A fitted model's guesses for known or invented materials (not first-principles results):

Mn5Nb2Si4O23 (R-3m, No. 166) / ML-r²SCAN / predicted band gap 2.0 eV